Properties predicted by machine learning for possibly hypothetical materials (not calculations):

formula & symmetry & theory & remark & highest zone-center phonon [cm⁻¹] \\
\hline
orthorhombic Ba3La3AlGaSb6 & Cmce & ML-r²SCAN+rVV10 & without LO-TO splitting & 270 \\
trigonal LiLaMn2Au2Se6 & P-3 & ML-DFT-HSE06 & without LO-TO splitting & 284 \\
tetragonal KGaTe2 & I4/mcm & ML-r²SCAN+rVV10 & without LO-TO splitting & 227 \\
rhombohedral BaZnCr2O8 & R-3 & ML-DFT-r2SCAN & without LO-TO splitting & 973 \\